These calculated values have been blurred a little, so none is exact

Formula & Symmetry & Case & Theory & Remark & Result \\
\hline
4H-SiC & - & complex of substitutional nitrogen on the carbon site and substitutional magnesium on the silicon site & approximate HSE & - & pairing energy ((Mg$_{\mathrm{Si}}$-N$_{\mathrm{C}}$)$^{×}$ from Mg$_{\mathrm{Si}}$′ + N$_{\mathrm{C}}^{•}$, > 0 is attractive) 1.99 eV \\
Si & - & complex of substitutional tin and substitutional bismuth & approximate HSE & - & pairing energy (neutral defects, > 0 is attractive) -0.18 eV \\
α-Al$_2$O$_3$ & R$\bar{3}$c & complex of substitutional germanium on the aluminum site and substitutional chlorine on the oxygen site & approximate HSE & the host may rearrange around Cl_O(-1) & pairing energy ((Cl$_{\mathrm{O}}$-Ge$_{\mathrm{Al}}$)′′ from Cl$_{\mathrm{O}}$′ + Ge$_{\mathrm{Al}}$′, > 0 is attractive) 2.27 eV \\
ZnSe & - & diffusion of interstitial sodium, charge state +1 & approximate HSE & - & migration energy (E$_m$) for three-dimensional transport 0.74 eV \\
beta-Ga$_2$O$_3$ & C2/m & complex of substitutional zirconium on the gallium site and substitutional hafnium on the gallium site & approximate HSE & - & pairing energy ((Hf$_{\mathrm{Ga}}$-Zr$_{\mathrm{Ga}}$)$^{••}$ from Hf$_{\mathrm{Ga}}^{•}$ + Zr$_{\mathrm{Ga}}^{•}$, > 0 is attractive) -0.81 eV \\
CaF2 & Fm-3m & Na on Ca's site next to a vacancy of F & approximate HSE & - & (0/-1) thermodynamic transition level above the valence band edge 8.55 eV \\
wurtzite BeO & P6$_3$mc & complex of the hydrogen interstitial and substitutional boron on the beryllium site & approximate HSE & - & pairing energy ((B$_{\mathrm{Be}}$-H$_{\mathrm{i}}$)′′ from B$_{\mathrm{Be}}$′ + H$_{\mathrm{i}}$′, > 0 is attractive) 0.93 eV \\
alpha-quartz SiO$_2$ & - & complex of a vacant silicon site and substitutional phosphorus on the silicon site & approximate HSE & P_Si–v_Si(-1) has rearranged away from the named sites; the host may rearrange around P_Si–v_Si(-1); the host may rearrange around v_Si(-2) & pairing energy ((P$_{\mathrm{Si}}$-Va$_{\mathrm{Si}}$)′ from P$_{\mathrm{Si}}^{•}$ + Va$_{\mathrm{Si}}$′′, > 0 is attractive) 3.61 eV \\
bixbyite In$_2$O$_3$ & - & complex of substitutional molybdenum on the indium site and substitutional hafnium on the indium site & approximate HSE & - & pairing energy ((Hf$_{\mathrm{In}}$-Mo$_{\mathrm{In}}$)$^{•••}$ from Hf$_{\mathrm{In}}^{•}$ + Mo$_{\mathrm{In}}^{••}$, > 0 is attractive) -1 eV \\
AlN & - & complex of substitutional magnesium on the aluminum site and substitutional lithium on the aluminum site & approximate HSE & - & (-1/-2) thermodynamic transition level above the valence band edge 1.16 eV \\
rutile GeO2 & P42/mnm & Ga on Ge's site next to Si on Ge's site & approximate HSE & - & pairing energy (E$_F$ at the CBM, > 0 is attractive) 0.09 eV \\
ZnO & - & complex of a vacant oxygen site and substitutional chlorine on the oxygen site & approximate HSE & - & pairing energy (E$_F$ at the CBM, > 0 is attractive) -0.1 eV \\
GaAs & - & complex of the lithium interstitial and a vacant gallium site & approximate HSE & the atom fills the vacancy; v_Ga can rearrange into a lower defect & pairing energy (E$_F$ at midgap, > 0 is attractive) 2.33 eV \\
monoclinic HfO$_2$ & P2$_1$/c & complex of substitutional silicon on the hafnium site and substitutional aluminum on the hafnium site & approximate HSE & the host may rearrange around Al_Hf–Si_Hf(+1) & (+1/0) thermodynamic transition level above the valence band edge 0.33 eV \\
rutile (TiO$_2$) & - & complex of substitutional magnesium on the titanium site and substitutional gallium on the titanium site & approximate HSE & sensitive to the host's soft mode & pairing energy ((Ga$_{\mathrm{Ti}}$-Mg$_{\mathrm{Ti}}$)′′′ from Ga$_{\mathrm{Ti}}$′ + Mg$_{\mathrm{Ti}}$′′, > 0 is attractive) 0.36 eV \\
h-BN & P63/mmc & interstitial H next to interstitial H & approximate HSE & - & pairing energy (neutral defects, > 0 is attractive) 3.88 eV \\
monoclinic ZrO$_2$ & P2$_1$/c & complex of substitutional nitrogen on the oxygen site and substitutional fluorine on the oxygen site & approximate HSE & - & (+3/0) thermodynamic transition level above the valence band edge 1.82 eV \\
C-type Sc$_2$O$_3$ & - & complex of substitutional zirconium on the scandium site and substitutional nitrogen on the oxygen site & approximate HSE & - & pairing energy (neutral defects, > 0 is attractive) 3.62 eV \\
zircon-type ZrSiO$_4$ & - & diffusion of interstitial copper, charge state +1 & approximate HSE & - & migration energy along [0 0 1] 0 eV \\
hafnon (HfSiO$_4$) & - & complex of a vacant oxygen site and a vacant oxygen site & approximate HSE & - & (+4/+2) thermodynamic transition level above the valence band edge 3.44 eV \\
AlAs & - & vacancy-mediated calcium diffusion on the aluminum sublattice, charge state -4 & approximate r²SCAN & The guest and the vacancy have formal charges of one sign, so they may repel, and be kept together only by the definition; In r2SCAN a form with the empty site further from the guest, or the host further rearranged, lies up to 0.1 eV below the lowest compact form; The r2SCAN search in 216 sites also met a path whose top is at only about 1.5 eV & migration energy (E$_m$) for three-dimensional transport 2.12 eV \\
monoclinic ZnGaInO$_4$ & P2/m & complex of substitutional tin on the gallium site and substitutional aluminum on the gallium site, compositionally ordered alloy & approximate HSE & - & pairing energy (neutral defects, > 0 is attractive) -0.05 eV \\
beta-Si$_3$N$_4$ & - & complex of a vacant nitrogen site and substitutional carbon on the nitrogen site & approximate HSE & - & pairing energy (neutral defects, > 0 is attractive) 1.9 eV \\
monoclinic ordered Hf$_{0.5}$Zr$_{0.5}$O$_2$ & Pc & complex of the hydrogen interstitial and substitutional lanthanum on the zirconium site, compositionally ordered alloy & approximate HSE & - & pairing energy (E$_F$ at the CBM, > 0 is attractive) 0.48 eV \\
GaN & - & complex of a gallium interstitial and substitutional indium on the gallium site & approximate HSE & the host may rearrange around In_Ga–Ga_i(-1) & (+1/-1) thermodynamic transition level above the valence band edge 3.53 eV \\
rhombohedral LaAlO3 & R-3c & vacancy of Al next to a vacancy of O & approximate HSE & - & (-1/-2) thermodynamic transition level above the valence band edge 4.01 eV \\
Ge & - & diffusion of interstitial titanium, charge state +2, unpaired electrons: 2 & approximate r²SCAN & - & migration energy (E$_m$) for three-dimensional transport 1.34 eV \\
cubic BAs & F-43m & C on As's site next to a vacancy of B & approximate HSE & - & pairing energy ((C$_{\mathrm{As}}$-Va$_{\mathrm{B}}$)′′′ from C$_{\mathrm{As}}$′ + Va$_{\mathrm{B}}$′′, > 0 is attractive) -0.76 eV \\
GaSb & - & diffusion of interstitial copper, charge state +1 & approximate r²SCAN & - & migration energy (E$_m$) for three-dimensional transport 0.19 eV \\